1. RhPdCu₂InHf₃ (R3m): ML-HSEsol predicted VBM–CBM gap 0.00 eV
2. SrAg₂Ga₂(001) surface (I4/mmm): ML-r2SCAN meta-GGA vacuum work function 2.34 eV
3. Ca₃TeSe₂ (Pmmn): ML-HSEsol static dielectric constant κ 11.6
4. Cu₂Zn₃S₄ (P-4m2): ML-r2SCAN+rVV10 effective mass of electrons 0.200 m_0
5. LaSm16Bi7O16 (I4/mmm), O migration by the vacancy mechanism, path: the easiest: ML-r2SCAN on a learned potential's paths Em 1.63 eV
6. Bi2GeSe5 (Pnma): ML-r2SCAN and PBEsol+U static dielectric constant κ 37.9
7. Sc9NbBi6Se4 (F222): ML-r2SCAN, from the Fermi surface average plasma frequency 1.94 eV
8. KYSnS₄ (P2₁): ML-HSE06 hybrid DFT ion-clamped dielectric constant 4.44
9. Ga₀.₆₂₅In₀.₃₇₅As/Ga₀.₈₁₂₅Al₀.₁₈₇₅As heterojunction on a (001) GaSb substrate: ML-HSE06 + SOC (remark: this method failed a lab check) Ev(In₀.₃₇₅Ga₀.₆₂₅As) - Ev(Al₀.₁₈₇₅Ga₀.₈₁₂₅As) -0.02 eV
10. Ga₆Ni (Pma2): ML-r2SCAN meta-GGA ΔEf -0.07 eV per atom
11. CaMg(CO3)2 (R-3), Pm on Ca's site: ML-r2SCAN with HSE06 band edges (remark: further charges may be stable; 4f levels left out) E(0/1−) - E_VBM 5.67 eV
12. Co2Si on AlAs(110): ML-r2SCAN meta-GGA areal energy density of the interface 1.61 J/m^2
13. largely disordered LaRu on amorphous HfO2: ML-r2SCAN meta-GGA (remark: a learned potential made the glass; this method failed a lab check) effective metal work function 3.37 eV
14. Ba₃PuO₆ (P2₁/c): ML-HSE06 hybrid DFT predicted VBM–CBM gap 2.84 eV
15. NaBe₂AgBr₂Cl₄ (P1): ML-r2SCAN meta-GGA high-frequency dielectric constant ε∞ (r2SCAN) 2.85
16. monoclinic SrNb₂O₆ (011) on top of cubic GaAs (100), coincidence cell 2: ML-r2SCAN+rVV10 with HSE06 band edges Ev(SrNb₂O₆) - Ev(GaAs) -3.69 eV
17. amorphous Se₀.₇₂Ge₀.₂₁S₀.₀₇: an ML model of a learned potential ρ_mass 3.81 g/cm^3
18. CaMnHf₂Se₆ (P2/m): ML-r2SCAN+U and HSE06 ion-clamped dielectric constant 7.45
19. Li₇GaCr₆O₁₄ (R-3): ML-r2SCAN+U hole effective mass mp* 11.1 m_0
20. Zn6Bi2N (Fm-3m), (110) surface: ML-r2SCAN meta-GGA vacuum work function 4.19 eV
21. amorphous Ti53N34Nb13: ML-r2SCAN meta-GGA (remark: a learned potential made the glass; the modulus is about 15% above a fully relaxed glass's) E 196 GPa
22. ZnBe₄Se₄Te(021) surface (P2₁): ML-r2SCAN+rVV10 valence band maximum below the vacuum level 6.07 eV
23. CaBe2WN4 (I-42m): ML-r2SCAN+rVV10 B0 150 GPa
24. PaHg₅In(001) surface (P4/mmm): ML-r2SCAN meta-GGA vacuum work function 3.94 eV
25. Pr₃AlN (Pm-3m): ML-r2SCAN+rVV10 (remark: 4f levels left out) predicted VBM–CBM gap 0.00 eV
26. a-SiO₀.₄₄N₁.₀₄ on a Si substrate: ML-r2SCAN with hybrid band edges (remark: a learned potential made the glass; this method failed a lab check) ΔEc (Si₁O₀.₄₄N₁.₀₄ minus Si) 2.10 eV
27. bilayer LaCl2: ML-r2SCAN+rVV10 (remark: this method failed a lab check) work of adhesion (Wad) 0.211 J/m^2
28. cubic TaC (100) grown on cubic ScSe (100): ML-r2SCAN+rVV10 (remark: this method failed a lab check) ideal work of separation (W_sep) 1.32 J/m^2
29. Nd₅SnS₄ (I4/m): ML-r2SCAN+rVV10 ΔEf -2.07 eV per atom
30. Zr3Cd3N (Fd-3m), (110) surface: ML-r2SCAN meta-GGA surface energy per unit area 1.48 J/m^2
31. Na₃La₆Ag₃Sb₈ (P23), temperature: 300: ML-r2SCAN+rVV10 average lattice thermal conductivity κL at 300 K without isotope scattering (Boltzmann transport equation, r2SCAN) 1.11 W/mK
32. Sr in Pd at 800 K: ML-r2SCAN meta-GGA free energy of grain boundary segregation -1.01 eV